Note: every value here is a machine-learned estimate of the named method's result; none was calculated or measured. Some random noise has been added.

If you need the binding energy (positive if they attract) (between neutral defects) for Cr$_\text{Al}$–V$_\text{As}$ in B3 aluminium arsenide, surrogate HSE06 gives 0.4 eV.
In the case of a vacancy with one In and three Ge on neighbouring lattice sites in diamond cubic Si (remark: all defects neutral), the cumulative binding energy from surrogate HSE06 is about 3.4 eV.
Surrogate HSE06 puts the E_bind (neutral pair from neutral constituents, energy cost of separating the pair) for As on Si's site next to interstitial Cu in diamond cubic Si (Fd-3m) at 0.4 eV.
We report the surrogate r²SCAN work of separation (relaxed separated slabs minus the joined interface, per unit area, with the impurity on its preferred side) for Cu (001) in contact with TaB (111) across an interface containing C at 0.81 monolayer coverage (remark: not checked against measurements) as about 1.8 J/m2.
